Machine-learning estimates for known or invented materials.

When H vacancy in C12H11NO6 (space group P-1) is calculated with ML-r2SCAN+rVV10 with HSE06 band edges (remark: further charges may be stable), the E(0/1−) - E_VBM is 2.4 eV.

When Bi on the F site in Rb2BiF6 (space group P2_1/c) is calculated with ML-r2SCAN with HSE06 band edges (remark: further charges may be stable), the E(0/1−) - E_VBM is 2.1 eV.

When Mg replacing Al in CuAlSiO4 (space group I-4) is calculated with ML-r2SCAN with HSE06 band edges (remark: further charges may be stable), the E(0/1−) - E_VBM is 1.5 eV.

When Br replacing O in Bi2MgO4 (space group P4_2/mbc) is calculated with ML-HSE06 (remark: further charges may be stable), the E(0/1−) - E_VBM is 3.3 eV.

We ran ML-HSE06 on a N vacancy defect in Zn2WN3 (space group Cmc2_1) (remark: further charges may be stable) and found that its E(0/1−) - E_VBM is 1.2 eV.

When La replacing Ga in Ga2O3 (space group C2/m) is calculated with ML-r2SCAN with HSE06 band edges (remark: further charges may be stable), the E(0/1−) - E_VBM is 4.7 eV.

We ran ML-HSE06 on Ca replacing S in MoS2 (space group P6_3/mmc) (remark: further charges may be stable) and found that its E(0/1−) - E_VBM is 0.7 eV.

When F replacing O in La2(SeO3)3 (space group Pnma) is calculated with ML-r2SCAN with HSE06 band edges (remark: further charges may be stable), the E(0/1−) - E_VBM is 2.5 eV.